{"compound": "LaGaxSc1−xO3 (x = 0.75)/BiScO3 heterojunction, pseudomorphic on La0.5Y0.5ScO3(001)", "method": "an ML model of a dielectric-dependent hybrid + spin-orbit coupling", "remark": "this method failed a lab check", "CBO (BiScO3 relative to LaGa0.75Sc0.25O3) [eV]": -1.83}
{"compound": "SrxCa1−xTiO3 (x = 0.5)/LaxY1−xScO3 (x = 0.5) heterojunction, pseudomorphic on LaYO3(001)", "method": "an ML model of a dielectric-dependent hybrid + spin-orbit coupling", "remark": "this method failed a lab check", "CBO (La0.5Y0.5ScO3 relative to Sr0.5Ca0.5TiO3) [eV]": 2.43}
{"compound": "Ba0.5Ca0.5Sn0.75Ti0.25O3/K0.5Na0.5Ta0.5Nb0.5O3 on KTaO3(001)", "method": "an ML model of a dielectric-dependent hybrid + spin-orbit coupling", "remark": "this method failed a lab check", "CBO (K0.5Na0.5Ta0.5Nb0.5O3 relative to Ba0.5Ca0.5Sn0.75Ti0.25O3) [eV]": -1.32}
{"compound": "K0.5Na0.5NbO3/NaTaO3 on La0.5Y0.5ScO3(001)", "method": "an ML model of a dielectric-dependent hybrid + spin-orbit coupling", "remark": "this method failed a lab check", "CBO (NaTaO3 relative to K0.5Na0.5NbO3) [eV]": 0.87}
{"compound": "AgTaxSb1−xO3 (x = 0.75)/AgNbO3 heterojunction, pseudomorphic on BiAl0.75Lu0.25O3(001)", "method": "an ML model of a dielectric-dependent hybrid + spin-orbit coupling", "remark": "this method failed a lab check", "CBO (AgNbO3 relative to AgTa0.75Sb0.25O3) [eV]": -0.85}
{"compound": "La0.5Bi0.5Lu0.5Y0.5O3/LaInO3 on KNbO3(001)", "method": "an ML model of a dielectric-dependent hybrid + spin-orbit coupling", "remark": "this method failed a lab check", "CBO (LaInO3 relative to La0.5Bi0.5Lu0.5Y0.5O3) [eV]": 0.15}
{"compound": "β-Al1.25In0.25Ga0.5O3/β-(AlxGa1−x)2O3 (x = 0.125) heterojunction, pseudomorphic on β-AlGaO3(001)", "method": "an ML model of a dielectric-dependent hybrid + spin-orbit coupling", "remark": "this method failed a lab check", "CBO (β-Al0.25Ga1.75O3 relative to β-Al1.25In0.25Ga0.5O3) [eV]": -0.44}
{"compound": "β-(AlxIn1−x)2O3 (x = 0.75)/β-(AlxGa1−x)2O3 (x = 0.375) heterojunction, pseudomorphic on β-AlGaO3(001)", "method": "an ML model of a dielectric-dependent hybrid + spin-orbit coupling", "remark": "this method failed a lab check", "CBO (β-Al0.75Ga1.25O3 relative to β-Al1.5In0.5O3) [eV]": -0.06}